Q: What does ML-r2SCAN with HSE06 band edges give for the point defect Bᵢ in Zn₄MgO₅ in #156 (in the growth that favours it most) (remark: further charges may be stable)?
A: The formation energy with Fermi level in mid gap is 1.17 eV.

Task: estimate the ML-r2SCAN result for a (101̄0)-oriented Ti₄ZrHf₃C₄Se₄ surface in #157.
Answer: work function 3.84 eV

Task: estimate the ML-r2SCAN result for a (113̄)-oriented FeSr₂O₄ surface in #14.
Answer: surface energy 0.76 J/m²

Task: estimate the ML-HSE06+D3 result for Ba₂TeI₂ in #166.
Answer: energy of formation -2.00 eV per atom

Task: estimate the ML-r2SCAN result for SiZr on amorphous ZrO2 (remark: a learned potential made the glass).
Answer: unrelaxed work of separation 2.50 J/m²

Q: What does ML-r2SCAN+rVV10 give for Be₂AsP in #19?
A: The mean linear thermal expansion at 300 K is 7.7 ppm/K.

Task: estimate the ML model of the study of a defect (r2SCAN+rVV10, against HSE06's band edges) result for the point defect Hᵢ in HgRbTeI in #19 (remark: further charges may be stable).
Answer: defect's formation energy in mid-gap, under the growth that favours it 1.74 eV

Q: What does ML-r2SCAN+rVV10 with HSE06 band edges give for Ccce AuSn4(110) on Pm-3m ScF3(110) (remark: this method failed a lab check)?
A: The electron barrier is 1.75 eV.